Machine-learning estimates for possibly hypothetical materials (not simulated directly)

ML-r2SCAN+rVV10 with HSE06 band edges run on SrO(100)/Cu2ZnSiS4(010) heterojunction finished: valence offset (film less substrate) = -0.42 eV
ML-r2SCAN+rVV10 with HSE06 band edges run on BP(110)/Li3As(10-11) heterojunction finished: valence offset (film less substrate) = -0.37 eV
ML-r2SCAN+rVV10 with HSE06 band edges run on P212121 BaSiO3(001) on F-43m ZnSe(100), fit 2 finished: valence offset (film less substrate) = -2.47 eV
ML-r2SCAN+rVV10 with HSE06 band edges run on HfO2(010) (Pbca)/Bi4Si3O12(100) heterojunction finished: valence offset (film less substrate) = -0.86 eV